Predictions of a model fitted to DFT for materials that may not exist (not simulated directly).

[ML-r²SCAN+rVV10] bilayer VFeSe4 (remark: this method failed a lab check): interfacial work of separation = 0.37 J/m²
[ML-r²SCAN+rVV10] bilayer Th2GeSe4 (remark: this method failed a lab check): interfacial work of separation = 0.31 J/m²